Mg$_{8}$Zr$_{12}$Nb$_{15}$Mo$_{5}$ in Cmcm by ML-r2SCAN meta-GGA => imaginary part of the dielectric function at 633 nm 23
NpCoSi$_{3}$ in I4mm by ML-r2SCAN meta-GGA => imaginary part of the dielectric function at 633 nm 25
Hf$_{3}$Pt$_{2}$In$_{3}$ in P$\bar{6}$2m by ML-r2SCAN meta-GGA => imaginary part of the dielectric function at 633 nm 24
GdGa10Re4Si2Sn2 in Pnnm by ML-r2SCAN meta-GGA => imaginary part of the dielectric function at 633 nm 17
Zr$_{3}$Ti$_{4}$V$_{2}$C$_{2}$N$_{7}$ in R3m by ML-r2SCAN meta-GGA => imaginary part of the dielectric function at 633 nm 10
Sr$_{2}$TiPt$_{4}$Sn$_{3}$ in P$\bar{4}$m2 by ML-r2SCAN meta-GGA => imaginary part of the dielectric function at 633 nm 16
Ni$_{2}$CuGa$_{2}$ in Cmmm by ML-r2SCAN meta-GGA => imaginary part of the dielectric function at 633 nm 12
Sc$_{2}$Co$_{3}$In in P4/mmm by ML-r2SCAN meta-GGA => imaginary part of the dielectric function at 633 nm 21
SmTc$_{3}$B$_{2}$ in P6/mmm by ML-r2SCAN meta-GGA => imaginary part of the dielectric function at 633 nm 17
BaY4 in I4/mmm by ML-r2SCAN meta-GGA => imaginary part of the dielectric function at 633 nm 15
Ba$_{2}$LaO$_{6}$Pd in Fm-3m, cubic by ML-r2SCAN meta-GGA => imaginary part of the dielectric function at 633 nm 0
Sc$_{16}$V$_{15}$In$_{6}$Ge$_{3}$ in Pmm2 by ML-r2SCAN meta-GGA => imaginary part of the dielectric function at 633 nm 20
ZrPt9Sn2 in P4/mmm by ML-r2SCAN meta-GGA => imaginary part of the dielectric function at 633 nm 36
Co$_{2}$GaSnGe in P3m1 by ML-r2SCAN meta-GGA => imaginary part of the dielectric function at 633 nm 17
TaTi$_{4}$NbCN$_{5}$ in P4mm by ML-r2SCAN meta-GGA => imaginary part of the dielectric function at 633 nm 5
Y$_{4}$Ta$_{2}$Al$_{2}$CoCu$_{4}$ in Pmmm by ML-r2SCAN meta-GGA => imaginary part of the dielectric function at 633 nm 20
Ca$_{2}$Fe$_{3}$Pt$_{3}$ in Cm by ML-r2SCAN meta-GGA => imaginary part of the dielectric function at 633 nm 18
Mg$_{4}$Pt$_{3}$Ni in P$\bar{3}$ by ML-r2SCAN meta-GGA => imaginary part of the dielectric function at 633 nm 17
AuIn$_{4}$Te$_{2}$ in I4$_{1}$/amd, tetragonal by ML-r2SCAN+rVV10 => imaginary part of the dielectric function at 633 nm 24
EuTh$_{2}$Ge$_{2}$Os$_{2}$ in P$\bar{3}$m1 by ML-r2SCAN meta-GGA => imaginary part of the dielectric function at 633 nm 17
YbPtAl in Pnma by ML-r2SCAN meta-GGA => imaginary part of the dielectric function at 633 nm 15
Sc$_{3}$Ir$_{4}$Sn$_{4}$ in Immm by ML-r2SCAN meta-GGA => imaginary part of the dielectric function at 633 nm 18
Hf5C3Bi2 in I4/mmm by ML-r2SCAN meta-GGA => imaginary part of the dielectric function at 633 nm 15
Pd$_{6}$In$_{2}$F in P$\bar{6}$2m by ML-r2SCAN meta-GGA => imaginary part of the dielectric function at 633 nm 18
Ca$_{3}$Fe$_{4}$Al$_{2}$ in C2/m by ML-r2SCAN meta-GGA => imaginary part of the dielectric function at 633 nm 15
HoMg$_{56}$TlBi$_{14}$Au$_{7}$ in Cmm2 by ML-r2SCAN meta-GGA => imaginary part of the dielectric function at 633 nm 24
MgRu5Nb6 in Immm by ML-r2SCAN meta-GGA => imaginary part of the dielectric function at 633 nm 35
Mg$_{3}$ZnAg$_{6}$Pd$_{6}$ in P4/mmm by ML-r2SCAN meta-GGA => imaginary part of the dielectric function at 633 nm 12
TiNb3Zn in C2/c by ML-r2SCAN meta-GGA => imaginary part of the dielectric function at 633 nm 24
Sc4Mn3Rh in I4/mmm by ML-r2SCAN meta-GGA => imaginary part of the dielectric function at 633 nm 12
Ni$_{5}$In$_{2}$Pt in I4/mmm by ML-r2SCAN meta-GGA => imaginary part of the dielectric function at 633 nm 21
ScCuAgIn in F$\bar{4}$3m by ML-r2SCAN meta-GGA => imaginary part of the dielectric function at 633 nm 15